Task: estimate the ML-DFT-r2SCAN result for orthorhombic Mn$_{2}$AlTeS$_{2}$(0 3 1) in #72.
Answer: surface energy 0.43 J/m²

Task: estimate the ML-DFT-r2SCAN result for the (0 0 1) face of orthorhombic LiGaCl$_{4}$ (lithium tetrachlorogallate) in #62.
Answer: surface energy 0.05 J/m²